Values estimated by a neural network for materials that may not exist (not simulated directly).

* RbNaGa2Cl8 (P-3): ML-r²SCAN+rVV10 mean electron mass 0.55 electron masses
* RbMgCrCl6 (P312): ML-r²SCAN+U+rVV10 mean electron mass 18.2 electron masses
* ZnPt(NH3)4(C2O4)2·4H2O (Immm): ML-r²SCAN+rVV10 mean electron mass 7.9 electron masses
* Sr2Ti6O11N2 (Cm): ML-r2SCAN mean electron mass 2.9 electron masses
* Li4Ce3YSe8 (R-3m): ML-r²SCAN, without spin-orbit coupling, over all directions mean electron mass 0.93 electron masses
* CsP4N7 (Pnma): ML-r2SCAN mean electron mass 0.91 electron masses
* Rb2Li3Br5 (C2/m): ML-r²SCAN+rVV10 mean electron mass 0.39 electron masses
* Ba2Sn2Ge2P5N15 (P2_12_12_1): ML-r2SCAN mean electron mass 0.88 electron masses
* C6H6CeNO8Se (P-1): ML-r²SCAN+rVV10 mean electron mass 8.5 electron masses
* NaAgMnTe2 (P3m1): ML-r²SCAN+rVV10 mean electron mass 1.37 electron masses
* CeWO4 (C2/c): ML-r2SCAN mean electron mass 2.9 electron masses
* Gd3BiO4Cl4 (Amm2): ML-r²SCAN+rVV10 mean electron mass 4.4 electron masses